Neural-network predictions for known or invented materials.

formula	symmetry	theory	shear modulus of elasticity [GPa]
cubic Ti$_{2}$FeRu	Fm$\bar{3}$m	ML-r2SCAN	111
BaScSiOsO6	P21/c	ML-r2SCAN+U	54